Learned estimates of DFT results for materials that may not exist (not simulated directly):

ML-DFT (r2SCAN) predicts that Ta₄CuMg₂ in I4/mmm has a K/G of 2.3. ML-DFT (r2SCAN) predicts that ScBiSe₃ in R3c has a Ranganathan–Ostoja-Starzewski anisotropy index of 0.3. ML-DFT (r2SCAN) predicts that Al₂RhFe₂CrNb₂ in P2₁ has a spontaneous magnetization of 0.04 T. ML-r2SCAN+rVV10 and r2SCAN gives Cd₄TeSeS₂ in I-42m a square of the maximum thickness-mode electromechanical coupling factor of 1.0 %. ML-r2SCAN+U predicts that vanadium(IV) oxide in Pnma (at 300 K) has a tunnelling contribution as a percentage of thermal conductivity of 4. ML-r2SCAN+rVV10 shifted to the HSE06 gap gives C₅H₇I₃OSe₂ in P-1 a direct optical absorption onset E_onset at 1 μm⁻¹ of 2.4 eV. ML-r2SCAN+rVV10 predicts that amorphous Nb–P–O (14.9 at.% Nb, 13.7 at.% P and 71.4 at.% O) (remark: a learned potential made the glass) has an average bond distance of 1.81 Å. ML-r2SCAN + spin-orbit coupling gives HgPaIBr in P3₂ a r2SCAN band gap with spin-orbit coupling of 0.2 eV.